Surrogate-model predictions

monoclinic ZrHfO<sub>4</sub> (space group Pc), substitutional strontium on the hafnium site next to a zirconium interstitial, alloy with ordered site occupancy; ML-HSE06 (remark: shallow levels aren't counted); transition level (3−/4−) above E<sub>v</sub>: 5.45 eV
hafnon (HfSiO<sub>4</sub>), substitutional indium on the hafnium site next to chlorine in an interstitial position; surrogate HSE06; binding energy (positive means attraction) for neutral defects: 3.76 eV
zinc-blende InP (space group F-43m), La on In's site next to a vacancy of P; ML-estimated HSE06; binding energy (positive means attraction) for neutral defects: 0.62 eV
m-HfO<sub>2</sub>, substitutional niobium on the hafnium site next to substitutional zirconium on the hafnium site; ML-predicted HSE06; binding energy (positive means attraction) for Nb<sub>Hf</sub>[0] + Zr<sub>Hf</sub>[0] ⇌ (Nb<sub>Hf</sub>–Zr<sub>Hf</sub>)[0]: 0 eV
β-SiC, substitutional boron on the carbon site next to substitutional tantalum on the silicon site; ML-predicted HSE06 (remark: shallow levels aren't counted); donor level (+/0) above E<sub>v</sub>: 0.24 eV
alpha-quartz SiO<sub>2</sub>, iron in an interstitial position next to sodium in an interstitial position; ML-estimated HSE06 (remark: shallow levels aren't counted); transition level (+/−) below E<sub>c</sub>: 1.34 eV
anatase TiO2 (space group I41/amd), Be on Ti's site next to Li on Ti's site; ML-HSE06; binding energy (positive means attraction) for neutral defects: 1.09 eV
2H-WS<sub>2</sub> (space group P6<sub>3</sub>/mmc), substitutional aluminum on the tungsten site next to nitrogen in an interstitial position; ML-estimated HSE06; binding energy (positive means attraction) for neutral defects: 1.88 eV